crystal	space group	case	theory	remark	result
MoMg3N4	#31	vanadium-for-Mg substitution	ML-r²SCAN with HSE06 band edges	further charges may be stable	transition level above valence band (+1/0) 3.11 eV
amorphous P0.7Mg0.3O2.05 on 4H-SiC	-	-	ML-r²SCAN with hybrid band edges	a learned potential made the glass; this method failed a lab check	electron barrier 4.05 eV
In2Sr3P4	#58	H at an interstitial site	an ML model of the study of a defect (r²SCAN+rVV10, against HSE06's band edges)	further charges may be stable	defect's formation energy in mid-gap, under the growth that favours it 0.99 eV
HgCa2Se3	#11	temperature: 300	ML-DFT-r2SCAN	-	mean lattice thermal conductivity with one isotope of each element at 300 K by the Boltzmann equation in r2SCAN 0.84 W/(m K)
BaFeAs2Te8	#5	-	ML-r²SCAN+U	-	formation energy -0.31 eV per atom
Cd3Mn3K4S4Br2	#166	-	an ML model of an optimally tuned hybrid with spin-orbit coupling	-	estimated band gap 2.55 eV
Rh6Si5Bi	#225	-	ML-DFT-r2SCAN	-	phonon-limited resistivity at 300 K 24.4 μΩ cm
P0.94Si0.06O2.47 glass	-	-	ML-r²SCAN with HSE06's shift	a learned potential made the glass; this method failed a lab check	estimated Tauc gap 7.24 eV